(112) PrAu2Al2 surface in P4/nmm
functional: ML-RPBE
DFT-RPBE adsorption energy E_ads of N: -1.02 eV

(201) ordered Al0.5Ga0.5CuPt3O surface in C2/m
functional: an ML model of the study of adsorption in HSE06 (starting from r2SCAN's structures)
ΔE_F* (HSE06): -0.23 eV